# Approximate values from a learned model for real and hypothetical materials (not first-principles results)

At the ML-r²SCAN+rVV10 level, Hf2Si(001) on top of W2C(111) (remark: this method failed a lab check) shows a work of separation of 4.94 J/m².
According to ML-r²SCAN+U, CrRh3O6 [Pbca] has a shear modulus of 114 GPa.
According to ML-r²SCAN, the (0 1 0) surface of NaGdBr4 [P2/c] has an ionization potential of 7.43 eV.
According to ML-r²SCAN, the (1 0 0) surface of RaSrTi2O6 [P4/mmm] has a surface energy of 1.11 J/m².
According to ML-r²SCAN, the (10-12) surface of Y2AgGa3 [P63/mmc] has an adsorption energy of H by r2SCAN of -0.66 eV.
According to ML-r²SCAN, the (1 0 0) surface of Pb4Sn2TaSbO13 [C2] has a surface energy of 0.99 J/m².
At the ML model of the study of a defect (r²SCAN+rVV10, against HSE06's band edges) level, V on Zr's site in ZrSnO3 [R-3] (remark: further charges may be stable) shows a defect's formation energy in mid-gap, under the growth that favours it of 0.06 eV.
According to ML-r²SCAN+rVV10, Ba2SbS3 [Immm] has a formation energy of -1.69 eV per atom.
According to ML-r²SCAN+rVV10, Ga7Te10(01-12) on top of WS2(0001), lattice match 2 (remark: this method failed a lab check) has a work of separation of 0.19 J/m².
At the ML-PBEsol+SOC level, CrB-type TiB shows a resistivity at 300 K of 13.9 μΩ cm.
At the ML-r²SCAN+rVV10 with HSE06 band edges level, Cmcm Ca3VN3(010) on P3121 BeF2(10-11) shows a valence offset (film less substrate) of 6.89 eV.
According to ML-r²SCAN, a crystalline Nb3HfN4 gate electrode on a-ZrO2 (remark: a learned potential made the glass) has a unrelaxed work of separation of 2.34 J/m².
At the ML-r²SCAN level, ZrSc4Ni2P6 [P4/mmm] shows a resistivity at 300 K of 27.9 μΩ cm.
At the ML-r²SCAN and HSE06 level, SrTcS3 [P213] shows a static dielectric constant of 18.2.
According to ML-r²SCAN, MoNi4 on AlN(0001) has an interface energy of 2.59 J/m².
At the ML-r²SCAN level, the (001) surface of ZnSi2B12 [Pnma] shows a surface energy of 2.32 J/m².
At the ML-r²SCAN level, the (01-12) surface of BiZr9Te17 [P3m1] shows a work function of 4.57 eV.
According to ML-r²SCAN+rVV10, melt-quenched amorphous Ag33As34S33 (remark: a learned potential made the glass) has a Young's modulus of 39.8 GPa.
According to ML-r²SCAN+U, the (10-11) surface of Y2GaCrO6 [R3] has a surface energy of 1.58 J/m².
According to ML-r²SCAN+U, CuNi2F6 [P42/mnm] has a mean electron effective mass of 6.6 electron masses.
At the ML-r²SCAN level, Ta3WMn4 [Pmmm] shows a plasma frequency of 4.58 eV.
According to ML-r²SCAN, Y22Mn6In39Ni8Pt3 [P-1] has an estimated band gap of 0.00 eV.
According to ML-r²SCAN, BeLu2SnN4 [Cm] has a bulk modulus of 155 GPa.
At the ML-r²SCAN level, Sr2Gd2Sc3SbO12 [R3] shows a mean electron effective mass of 2.37 electron masses.